# Values estimated by a neural network for possibly hypothetical materials (not simulated directly)

Li4P2S6 [P-3m1], at 300 K
functional: ML-DFT-r2SCAN
lattice thermal conductivity κ_l in the absence of isotopic disorder: 1.9 W/(m·K)

ZnSr2As2 [Cmc2_1]
functional: ML-r2SCAN+rVV10
mean κ_lat at 300 K with no phonon–isotope scattering (r2SCAN phonon BTE): 1.9 W/(m·K)

Cu3InMnTi4Li3Se12 [P3m1], temperature: 300 K
functional: ML-r2SCAN+rVV10
lattice thermal conductivity κ_l in the absence of isotopic disorder: 1.8 W/(m·K)

WMoFe2In2O12 [P2_1], temperature: 300 K
functional: ML-DFT-r2SCAN
lattice thermal conductivity κ_l in the absence of isotopic disorder: 4 W/(m·K)

Cr3Cs2Se4 [Cm], temperature: 300 K
functional: ML-DFT-r2SCAN
lattice thermal conductivity κ_l in the absence of isotopic disorder: 0.9 W/(m·K)

orthorhombic perovskite terbium orthoferrite, temperature: 300 K
functional: ML-r2SCAN+U
lattice thermal conductivity κ_l in the absence of isotopic disorder: 6 W/(m·K)

Al4FeSb5 [R3m], temperature: 300
functional: ML-r2SCAN+rVV10
mean κ_lat at 300 K with no phonon–isotope scattering (r2SCAN phonon BTE): 25 W/(m·K)

NbTa7Tb8Sr16O48 [P-1], temperature: 300 K
functional: ML-DFT-r2SCAN
lattice thermal conductivity κ_l in the absence of isotopic disorder: 2.0 W/(m·K)

BaLiAs [P-6m2]
functional: ML-r2SCAN+rVV10
mean κ_lat at 300 K with no phonon–isotope scattering (r2SCAN phonon BTE): 4 W/(m·K)

Ge2TeS6 [C222_1], temperature: 300
functional: ML-r2SCAN+rVV10
mean κ_lat at 300 K with no phonon–isotope scattering (r2SCAN phonon BTE): 1.2 W/(m·K)

CdAl2MnO6 [P2_1/c]
functional: ML-DFT-r2SCAN
mean κ_lat at 300 K with no phonon–isotope scattering (r2SCAN phonon BTE): 5 W/(m·K)

Ca4OF6 [P4_2/nmc], temperature: 300 K
functional: ML-DFT-r2SCAN
lattice thermal conductivity κ_l in the absence of isotopic disorder: 6 W/(m·K)